Values estimated by a neural network for real and hypothetical materials (not first-principles results):

compound & symmetry & functional & remark & result \\
\hline
Fm-3m YH2(111) on I-42d AgInSe2(101) & - & ML-r²SCAN+rVV10 & this method failed a lab check & work of separation W$_{sep}$ 1.33 J m-2 \\
Sn$_3$Te$_{12}$As$_3$Pd$_2$Rh$_5$ & P$\bar{6}$m2 & ML-r2SCAN & - & estimated bandgap 0.00 eV \\
Ga(010) on Zr-ended CaZrO3(010) (orthorhombic perovskite structure) & - & ML-r²SCAN+rVV10 with HSE06 band edges & - & barrier height Φ$_{Bn}$ 2.04 eV \\
BaNb$_4$O$_6$(001) (P4/mmm)/LaBO$_3$(100) (Pnma) & - & ML-r²SCAN+rVV10 with HSE06 band edges & this method failed a lab check & barrier height Φ$_{Bn}$ 2.55 eV \\